ML estimates for known or invented materials:

Ti3MnB4 (No. 187) | ML-r²SCAN | incompressibility: 207 GPa